README: all listed values are machine-learned estimates of what the stated method would give and should not be cited as calculations or measurements. Some random noise has been added.

Estimated HSE06 puts the interstitial-to-cluster binding energy for an interstitial vanadium atom attached to a vacancy whose nearest neighbours include one Al in silicon (remark: all defects neutral) at about 2.61 eV.
Using estimated HSE06, we find that the neutral-pair binding energy (positive when the pair is more stable than its separate neutral parts) for the first-neighbour pair formed by the Ag interstitial and Cd at a site normally held by Ge in Ge (Fd-3m) is 1.5 eV.
Q: What is the estimated HSE06 neutral-pair binding energy for the nearest-neighbour pair of the Ba-on-Ge substitution and the Ta interstitial in Ge (Fd-3m)? A: about 2.1 eV.
Within estimated HSE06, the binding energy (drop in energy from two distant neutral defects to one neutral pair) for Sb occupying one Ge site in the first coordination shell of an extra C atom between lattice sites in SiGe comes to 0.9 eV.
When silicon containing the Zn interstitial and La occupying one Si site as nearest neighbours (remark: all defects neutral) is treated with estimated HSE06, the pairwise binding energy is 2.61 eV.
For reference, the estimated HSE06 neutral-state binding energy for Si containing Y on a host lattice site and one Re atom in place of a host Si atom as nearest neighbours is about 2.6 eV.
For the complex binding energy (sum of the two neutral formation energies minus that of the neutral pair) of Ge with a single Pt atom replacing Ge sitting right next to Ca on a host lattice site, estimated HSE06 yields about 1.7 eV.
With estimated HSE06, the neutral-pair binding energy for the In-on-Ge substitution and the Pd-on-Ge substitution side by side in SiGe, ordered as zinc blende (the real alloy is random) is 0.6 eV.
For a system consisting of the defect in Ge made by adding Pd at an interstitial site to a complex of one vacancy and three Mg on adjoining lattice sites, the estimated HSE06 capture energy (drop in energy on adding one neutral interstitial to the neutral cluster) is 1.71 eV.
With exchange and correlation described by estimated HSE06, the pairing energy (isolated neutral defects minus neutral pair, positive if bound) for a complex of B at a site normally held by Ge and vanadium occupying one Si site at nearest-neighbour separation in SiGe, ordered as zinc blende (the real alloy is random) is about 1.2 eV.
